Task: estimate the ML-HSE result for the BiFeO₅As (100) surface (#2) (from the bulk band edges).
Answer: ionization potential 5.05 eV